Neural-network predictions for materials that may not exist (not calculations):

Compound; Symmetry; Case; Functional; Remark; Result
CsGd2Ag3Te5; No. 63; -; ML-r2SCAN+rVV10; -; formation energy -1.0 eV/atom
LaGaP; No. 12; -; ML-r2SCAN+rVV10; -; bulk modulus 70 GPa
crystalline HfMoC2 on amorphous Al2O3; -; -; ML-r²SCAN; a learned potential made the glass; W_sep (unrelaxed) 1.4 J/m2
KBeInF6; No. 11; -; ML-HSE; -; estimated E_gap 7.4 eV
ZrTe2/ML WSi2N4; -; -; ML-r2SCAN+rVV10; -; W_ad (unrelaxed) 0.3 J/m2
Hf3Sn(100) surface; No. 86; -; ML-r²SCAN; -; work function Φ 3.8 eV
Ga0.31Ge0.29Si0.15Te0.25 glass; -; -; ML-r2SCAN with HSE06's shift; "a learned potential made the glass; this method failed a lab check"; estimated E_Tauc 0.7 eV
ScPt(111)/hexagonal InP(0001) interface; -; -; ML-r2SCAN+rVV10 with HSE06 band edges; this method failed a lab check; Schottky barrier height for electrons 0.3 eV
TiC(100)/ML SnSe2; -; -; ML-r2SCAN+rVV10; -; W_ad (unrelaxed) 0.6 J/m2
Al2Ru3P5; No. 72; P_Ru + Ru_P antisite pair, charge: 0; ML-r²SCAN; -; energy required to interchange two atoms on nearby lattice sites 2.9 eV
Cs4V2O3(SO4)4; P-1; at 300 K; ML-r²SCAN; -; phonon thermal conductivity of the isotopically pure crystal 0.5 W m⁻¹ K⁻¹
ordered Cd0.25Zn0.75S; No. 215; Al-on-Zn substitution; ML-HSE; further charges may be stable; (0/+) donor level above the valence band 2.9 eV
HgZnSi2As3P; No. 1; Pt-on-As substitution; ML-HSE; further charges may be stable; acceptor ionization energy (-/0) 0.7 eV
NaH(100)/MgIn2S4(100) interface; -; -; ML-r2SCAN+rVV10 with HSE06 band edges; -; valence-band offset (NaH minus MgIn2S4) 1.2 eV
ordered Cs0.75Na0.25(10-11) surface; No. 194; -; ML-r2SCAN+rVV10; -; work function Φ 2.0 eV
Hf(0001) on MgB2(10−11) (aluminium diboride structure); -; -; ML-r2SCAN+rVV10; this method failed a lab check; ideal work of separation (W_sep) 3.6 J/m2